A fitted model's guesses for materials that may not exist (not calculations)

a-Ti$_{23.5}$Al$_{15.6}$O$_{42}$N$_{18.9}$; ML-r2SCAN+rVV10 (remark: a learned potential made the glass); energy of formation: -2.7 eV/atom
a-Ta$_{24.8}$Si$_{4.4}$O$_{70.8}$; ML-r2SCAN+rVV10 (remark: a learned potential made the glass); energy of formation: -3.0 eV/atom
a-Sn$_{21.7}$Si$_{13.3}$O$_{54.5}$N$_{10.4}$; ML-r2SCAN+rVV10 (remark: a learned potential made the glass); energy of formation: -2.0 eV/atom
amorphous In67Si19W14 oxide; ML-r2SCAN+rVV10 (remark: a learned potential made the glass); energy of formation: -2.1 eV/atom
amorphous nickel-cobalt-boron alloy (55 at.% Ni, 27 at.% Co and 18 at.% B); ML-r²SCAN (remark: a learned potential made the glass); energy of formation: 0.0 eV/atom
a-Si$_{19.3}$Zr$_{11.8}$Al$_{2.7}$O$_{66.2}$; ML-r2SCAN+rVV10 (remark: a learned potential made the glass); energy of formation: -3.2 eV/atom
amorphous Co60Ta20Si20; ML-r²SCAN (remark: a learned potential made the glass); energy of formation: -0.2 eV/atom
amorphous Ta52Si29Zr19 oxide; ML-r2SCAN+rVV10 (remark: a learned potential made the glass); energy of formation: -3.1 eV/atom
amorphous Si36Ge33Se31; ML-r2SCAN+rVV10 (remark: a learned potential made the glass); energy of formation: 0.0 eV/atom
amorphous arsenic-tellurium-sulfur (5 at.% As, 66 at.% Te and 29 at.% S); ML-r2SCAN+rVV10 (remark: a learned potential made the glass); energy of formation: 0.1 eV/atom
amorphous Ge13As22Ga6Te59; ML-r2SCAN+rVV10 (remark: a learned potential made the glass); energy of formation: 0.0 eV/atom
a-Si$_{18.2}$W$_{8.8}$Ge$_{3.3}$O$_{69.6}$; ML-r2SCAN+rVV10 (remark: a learned potential made the glass); energy of formation: -2.5 eV/atom